Machine-learning estimates for materials that may not exist (not first-principles results).

When TaMg3OAs3 [#160] is calculated with ML-r²SCAN (remark: without LO-TO splitting), the highest Γ-point phonon frequency is 567 1/cm.
We ran ML-HSE06+D3 on SnHfSe3 [#160] and found that its ΔEf is -1.0 eV per atom.
When a Sr0.5Ca0.5HfO3/SrZr0.25Ti0.75O3 heterostructure grown on KNbO3(001) is calculated with an ML model of a dielectric-dependent hybrid with spin–orbit coupling (remark: this method failed a lab check), the CBO (SrZr0.25Ti0.75O3 relative to Sr0.5Ca0.5HfO3) is -2.3 eV.
When W2Ta2N3 [#26] is calculated with ML-r²SCAN, the incompressibility is 353 GPa.
We ran ML-HSE06 on SnAgTeI [#160] and found that its estimated E_gap is 1.5 eV.
When Rh11VO18 [P3] is calculated with ML-r2SCAN+U, with HSE06's ε∞, the static εr is 13.
When GaZn2AsN4 [#2] is calculated with ML-r²SCAN, the static εr is 11.
When Zn2GeO5 [#44] is calculated with ML-r²SCAN, the CBM effective mass is 0.4 mₑ.
When In3Sc2Ta [#123] is calculated with ML-r²SCAN, the plasma energy ħω_p is 3.9 eV.
When the (1 0 0) In8V4Tb surface [#139] is calculated with an ML model of the study of adsorption in HSE06+D4 (starting from r2SCAN's structures), the HSE06-D4 adsorption energy of OH is -1.7 eV.
When the (1 0 0) Ir2Co8Fe surface [#12] is calculated with ML-RPBE, the DFT-RPBE adsorption energy E_ads of H is -0.5 eV.
When amorphous Bi oxynitride with 50% N is calculated with ML-r2SCAN+rVV10 (remark: a learned potential made the glass), the energy of formation is -0.6 eV per atom.